To the reader: each result here is what a machine-learned model estimates the named functional would give, not a calculation or measurement. Some random noise has been added.

Estimated pair stabilization energy (energy saved by combining two neutral defects into a neutral complex) for SiGe, ordered as zinc blende (the real alloy is random) with a single C atom replacing Si sitting right next to Sb substituting for Si (ML-predicted HSE06): 0.2 eV.
The ML-predicted HSE06 functional places the stepwise interstitial binding energy for silicon containing one F atom in an interstitial position attached to a single In3V defect (remark: all defects neutral) at 1.7 eV.
Density functional theory with ML-predicted r2SCAN puts the energy of segregation (dopant at the optimal interface site minus dopant in the semiconductor) for the Sn/Ge(111) heterointerface hosting S on a host lattice site (remark: an idealized interface) at about -2.0 eV.
Estimated capture energy (drop in energy on adding one neutral interstitial to the neutral cluster) for interstitial Mo added to a vacant site bordered by two Al in substitutional positions in Si (ML-predicted HSE06): 2.6 eV.
According to ML-predicted HSE06, the pairwise binding energy for a defect pair in silicon with Ru at an interstitial site next to one As atom in place of a host Si atom (remark: all defects neutral) equals about 0.4 eV.
Density functional theory with ML-predicted HSE06 puts the neutral-pair binding energy for interstitial Zr paired with an interstitial C atom at nearest-neighbour distance in zinc-blende InP at 1.94 eV.
Modelling SrTiO3 containing one S atom in place of a host O atom and one Hf atom in an interstitial position as nearest neighbours (remark: all defects neutral) with ML-predicted HSE06, one finds that the defect-pair binding energy is about 0.76 eV.
Property: neutral-pair binding energy; system: a single N interstitial paired with the Re_Ge substitutional defect at nearest-neighbour distance in SiGe, ordered as zinc blende (the real alloy is random); ML-predicted HSE06 value: about 2.08 eV.
Turning to Sb(0001) on LaOBr(001) (matlockite structure) with P at 0.56 monolayer coverage where the two meet (remark: this method failed a lab check: a work of adhesion's change between two substrates), the ML-predicted r2SCAN+rVV10 relaxed separation work (lower of the values for leaving the impurity on the film or on the substrate) amounts to 0.4 J/m2.
